Estimates for ideal, clean interfaces

AlInN2(100) (Pmc21) [wurtzite (11-20)] covered by YSi2(101) (I41/amd) was studied in ML-estimated r2SCAN+rVV10 (remark: this method failed a lab check: work of separation), where its work of separation equals 2.42 J/m².